Rough figures, taken from calculations and perturbed at random

approximate HSE06 gives a defect pair of an interstitial hydrogen atom and a fluorine atom occupying an oxygen lattice site (H_i–F_O) in ZrSiO4 (I41/amd) a binding energy (positive if they attract) (between neutral defects) of 3.97 eV.
approximate HSE06 gives a defect pair of tin at a substitutional site and phosphorus at a substitutional site (SnGe–PGe) in Ge-I a binding energy (positive if they attract) (between neutral defects) of -0.05 eV.
approximate HSE06 gives a defect pair of an oxygen vacancy defect and a tantalum atom occupying a hafnium lattice site (VO–TaHf) in HfZrO4 (Pc) (modeled as an ordered alloy) (remark: some electrons of Ta_Hf(-3) may be the host's own) a binding energy (positive if they attract) (Ta_Hf(-3) + v_O(0) → Ta_Hf–v_O(-3)) of 1.39 eV.
approximate HSE06 gives a defect pair of a hafnium atom occupying an yttrium lattice site and a germanium atom occupying an yttrium lattice site (HfY–GeY) in cubic Y2O3 (Ia-3) (remark: some electrons of Ge_Y(-2) may be the host's own) a binding energy (positive if they attract) (Ge_Y(-2) + Hf_Y(0) → Ge_Y–Hf_Y(-2)) of 1.24 eV.
approximate HSE06 predicts that a defect pair of a scandium vacancy defect and a zirconium atom occupying a scandium lattice site (VSc–ZrSc) in cubic Sc2O3 (Ia-3) has a binding energy (positive if they attract) (Zr_Sc(+1) + v_Sc(-3) → Zr_Sc–v_Sc(-2)) of 0.54 eV.
approximate HSE06 predicts that a defect pair of a silicon atom occupying a hafnium lattice site and a carbon atom occupying an oxygen lattice site (SiHf–CO) in o-HfO2 (Pca21) has a binding energy (positive if they attract) (between neutral defects) of 1.76 eV.
approximate HSE06 gives Ti on Zr's site next to a vacancy of O in monoclinic ZrO2 (P21/c) a binding energy (positive if they attract) (Ti_Zr(-1) + v_O(0) → Ti_Zr–v_O(-1)) of 0.16 eV.
approximate HSE06 gives a defect pair of a phosphorus atom occupying a silicon lattice site and a fluorine atom occupying an oxygen lattice site (PSi–FO) in sinoite (Si2N2O) a binding energy (positive if they attract) (F_O(-1) + P_Si(-1) → F_O–P_Si(-2)) of 1.36 eV.
approximate HSE06 gives a defect pair of an interstitial hydrogen atom and a lanthanum atom occupying a calcium lattice site (H_i–La_Ca) in CaF2 (Fm-3m) (remark: the host may rearrange around La_Ca–H_i(-1)) a binding energy (positive if they attract) (La_Ca(0) + H_i(-1) → La_Ca–H_i(-1)) of 0.34 eV.
approximate HSE06 predicts that a defect pair of silicon at a substitutional site and aluminum at a substitutional site (SiC–AlC) in diamond (C) has a binding energy (positive if they attract) (Al_C(-1) + Si_C(0) → Al_C–Si_C(-1)) of -3.15 eV.
approximate HSE06 predicts that a defect pair of a titanium atom occupying a gallium lattice site and a sulfur atom occupying an oxygen lattice site (TiGa–SO) in monoclinic Ga2O3 has a binding energy (positive if they attract) (between neutral defects) of -0.02 eV.
approximate HSE06 predicts that a defect pair of a nitrogen atom occupying an oxygen lattice site and an aluminum atom occupying an indium lattice site (NO–AlIn) in cubic In2O3 has a binding energy (positive if they attract) (Al_In(0) + N_O(+2) → Al_In–N_O(+2)) of 0.79 eV.
approximate HSE06 gives Mg on Ti's site next to Sc on Ti's site in tetragonal SrTiO3 (I4/mcm) (remark: sensitive to the host's soft mode; the perfect host can distort, which the reference lacks; Mg_Ti–Sc_Ti(0) has rearranged away from the named sites; the host may rearrange around Mg_Ti–Sc_Ti(0); the host may rearrange around Mg_Ti(0)) a binding energy (positive if they attract) (Fermi level at the host's own trapped hole's level) of -0.04 eV.
approximate HSE06 predicts that a defect pair of sulfur at a substitutional site and boron at a substitutional site (SSi–BSi) in diamond cubic Si has a binding energy (positive if they attract) (between neutral defects) of 1.52 eV.
approximate HSE06 gives Al on La's site next to N on O's site in hexagonal La2O3 (P-3m1) a binding energy (positive if they attract) (between neutral defects) of 0.25 eV.
approximate HSE06 predicts that a defect pair of a germanium atom occupying an aluminum lattice site and a carbon atom occupying an oxygen lattice site (GeAl–CO) in α-Al2O3 (R-3c) (remark: C_O–Ge_Al(+7) can rearrange into a lower defect; C_O–Ge_Al(+7) is lower with its parts further apart; C_O–Ge_Al(+7) may not be converged; the host may rearrange around C_O–Ge_Al(+7); C_O(+6) may not be converged) has a binding energy (positive if they attract) (Fermi level at the valence band's top) of -3.52 eV.
approximate HSE06 gives Sb on Sn's site next to a vacancy of O in rutile SnO2 (P42/mnm) a binding energy (positive if they attract) (Fermi level at the conduction band's bottom) of 0.66 eV.
approximate HSE06 gives a zinc–sulfur divacancy (VZn–VS) in cubic ZnS a binding energy (positive if they attract) (Fermi level at mid-gap) of 2.57 eV.
approximate HSE06 predicts that a defect pair of an oxygen atom occupying a nitrogen lattice site and a lithium atom occupying a gallium lattice site (ON–LiGa) in wurtzite GaN has a binding energy (positive if they attract) (between neutral defects) of 4.1 eV.
approximate HSE06 gives Sc on Ce's site next to a vacancy of O in ceria (CeO2) (Fm-3m) (remark: a lower state of Sc_Ce–v_O(0) may be missing; a lower state of v_O(+1) may be missing) a binding energy (positive if they attract) (Sc_Ce(-1) + v_O(+1) → Sc_Ce–v_O(0)) of 0.36 eV.
approximate HSE06 predicts that a defect pair of a silicon atom occupying an aluminum lattice site and a silicon atom occupying an aluminum lattice site (SiAl–SiAl) in zincblende AlAs (F-43m) has a binding energy (positive if they attract) (Si_Al(+1) + Si_Al(+1) + 2 e⁻ → Si_Al–Si_Al(0)) of 0.34 eV.
approximate HSE06 gives a defect pair of a cadmium vacancy defect and a phosphorus atom occupying a tellurium lattice site (VCd–PTe) in zincblende CdTe (remark: P_Te–v_Cd(+3) can rearrange into a lower defect; P_Te–v_Cd can rearrange into a lower defect; the host may rearrange around P_Te(+1)) a binding energy (positive if they attract) (P_Te(+1) + v_Cd(0) + 2 h⁺ → P_Te–v_Cd(+3)) of 2 eV.
approximate HSE06 gives a defect pair of a tungsten vacancy defect and a nitrogen atom occupying a selenium lattice site (VW–NSe) in 2H-WSe2 (P63/mmc) (remark: N_Se–v_W(0) is lower with its parts further apart) a binding energy (positive if they attract) (N_Se(0) + v_W(0) → N_Se–v_W(0)) of -0.28 eV.
approximate HSE06 predicts that a defect pair of an interstitial hydrogen atom and an aluminum atom occupying a silicon lattice site (H_i–Al_Si) in alpha-quartz SiO2 (P3221) has a binding energy (positive if they attract) (between neutral defects) of 6.11 eV.
approximate HSE06 gives a defect pair of an interstitial hydrogen atom and a gallium atom occupying a magnesium lattice site (H_i–Ga_Mg) in MgO (Fm-3m) a binding energy (positive if they attract) (Ga_Mg(+1) + H_i(+1) → Ga_Mg–H_i(+2)) of -0.63 eV.
approximate HSE06 gives a defect pair of a phosphorus atom occupying a silicon lattice site and a fluorine atom occupying a carbon lattice site (PSi–FC) in 4H-SiC a binding energy (positive if they attract) (F_C(+2) + P_Si(+1) → F_C–P_Si(+3)) of -0.31 eV.